Approximate values: calculated results with some random noise added.

The energy of segregation to the interface from within InP obtained with approximate r2SCAN meta-GGA for the Si-for-Al or Si-for-In substitution at the heterointerface of In$_{0.5}$Al$_{0.5}$As on (001)-oriented InP (0.72×10¹⁴ per cm²) is -0.11 eV.
The approximate r²SCAN+rVV10 with HSE06 band edges value of the conduction-band edge of the top layer above that of the bottom layer for 1L-WS$_{2}$/1L-ZnPS$_{3}$ is about -0.60 eV.
Question: For Ba on the Hf site neighboring Sc on the Hf site in m-HfO$_{2}$ (remark: the host may rearrange around Ba_Hf–Sc_Hf(0); the host may rearrange around Ba_Hf(0)), what is the pair binding energy (neutral pair from neutral constituents, energy released on pairing) in approximate HSE06 hybrid DFT? Answer: about 0.84 eV.
Next is In in place of Al or Ga at the interface of Al0.25Ga0.75As on GaAs(001) (1.56×10¹⁴ per cm²), where approximate r2SCAN meta-GGA puts the dopant energy when replacing gallium in the seventh atomic layer on the GaAs side, referenced to the principal interface site at about 0.06 eV.
Our approximate r2SCAN meta-GGA estimate of the Q$_{d}$ for the Si–vacancy pair moving on the Ni sublattice in Ni is 2.45 eV.
The table lists the approximate r²SCAN+rVV10 with HSE06 band edges valence-band edge of the bottom layer above that of the top layer for 1L-MoSTe/1L-PtSe$_{2}$ (remark: this method failed a lab check: barrier for holes) as -1.0 eV.
Question: For a Pt substitutional neighboring a H interstitial defect in Si, what is the pair binding energy ((Pt$_\text{Si}$-H$_\text{i}$)$^{•}$ from Pt$_\text{Si}^{×}$ + H$_\text{i}^{•}$, energy released on pairing) in approximate HSE06 hybrid DFT? Answer: about 0.9 eV.
The approximate HSE06 hybrid DFT value of the pair binding energy (neutral pair from neutral constituents, energy released on pairing) for Sc on Hf's site next to Sr on Hf's site in monoclinic HfO2 (P21/c) (remark: the host may rearrange around Sc_Hf–Sr_Hf(0); the host may rearrange around Sr_Hf(0)) is 1.04 eV.
For the ΔE relative to the closest pair (lowest found, q = 0, d = 2.99 Å) for Be on the B site neighboring O on the N site in BN (F$\bar{4}$3m), the approximate r2SCAN meta-GGA value is 0.68 eV.
Based on approximate HSE06 hybrid DFT, the (+2/0) thermodynamic transition level above the valence band edge for Cl on O's site next to Cl on O's site in α-Al2O3 (R-3c) is estimated at 7.48 eV.
The approximate r²SCAN+rVV10 with HSE06 band edges data give the conduction-band edge of the film above that of the substrate for the Rb$_{2}$HgO$_{2}$ (001)/trigonal La$_{2}$O$_{3}$ (0001) heterojunction as 0.57 eV.
With approximate r²SCAN+rVV10 with HSE06 band edges, the conduction-band edge of the top layer above that of the bottom layer for 1L-LaOCl/1L-ZnPS$_{3}$ is 1.2 eV.
System: Ge$_\text{i}$ diffusion in α-quartz SiO$_{2}$ (q=+2); functional: approximate r2SCAN meta-GGA; E$_{mig}$ along [0 0 1]: about 0.1 eV.
We consider Al on Ga's site next to Ge on Ga's site in wurtzite GaN (P63mc), for which the approximate HSE06 hybrid DFT pair binding energy ((Al$_\text{Ga}$-Ge$_\text{Ga}$)$^{•}$ from Al$_\text{Ga}^{×}$ + Ge$_\text{Ga}^{•}$, energy released on pairing) is about 0.50 eV.
For Zn on Ga's site next to a vacancy of Sb in zinc-blende GaSb (F-43m) (remark: the host may rearrange around Zn_Ga–v_Sb(-2)), the approximate HSE06 hybrid DFT metastable (-1/-2) thermodynamic transition level below the conduction band edge is about 0.3 eV.
The approximate r2SCAN meta-GGA number for the vacancy formation energy (VFE) of the W–vacancy pair moving on the Al sublattice in Al is 1.22 eV.
Note that the approximate r²SCAN with HSE06 band edges n-SBH for AlGaSb$_{2}$ (110) with a V$_{3}$Ir overlayer (remark: this method failed its lab check) is about 0.34 eV.
What does approximate r2SCAN meta-GGA give for the energy of segregation to the interface from within GaAs of C in place of As at the interface of Al0.25Ga0.75As on GaAs(001) (0.78×10¹⁴ per cm²)? -0.15 eV.
